# ML estimates (not first-principles results)

ML-r2SCAN run on InHfAg2 (Fm-3m), (111) slab finished: surface energy per unit area = 1.17 J/m^2